Rough figures, taken from calculations and perturbed at random.

According to approximate r2SCAN, the migration energy along [0 1 0] for beryllium hopping between interstitial positions in ordered crystalline InGaZnO₄ (2+ charge state) equals about 1.15 eV.
In the approximate r2SCAN description of tantalum hopping between interstitial positions in zincblende AlAs (2+ charge state, unpaired electrons: 3) (remark: If the spin changes on the way, to 1 unpaired electrons, the barrier in r2SCAN could be as low as 2.27 eV; If the spin changes on the way, to 1 unpaired electrons, the barrier in HSE06 could be as low as 2.34 eV), the Em (3D) is about 2.72 eV.
In approximate HSE06, the Em (3D) associated with migration of the Li(Ca)–V(Ca) pair in fluorite-type CaF₂ (3- charge state) (remark: The guest and the vacancy have formal charges of one sign, so they may repel, and be kept together only by the definition) is 1.7 eV.
The table lists the approximate r2SCAN migration energy for two-dimensional diffusion in the (0 0 1) plane for fluorine hopping between interstitial positions in corundum Al₂O₃ (1+ charge state) (remark: At the highest saddle the closed shell isn't the lowest electronic state) as 2.21 eV.
Estimated migration energy along [0 0 1] for titanium hopping between interstitial positions in zircon-type ZrSiO₄ (4+ charge state) (remark: In r2SCAN a form with the displaced host atom further from the guest, or the host further rearranged, lies up to 0.6 eV below the lowest compact form) (approximate HSE06): about 0.73 eV.
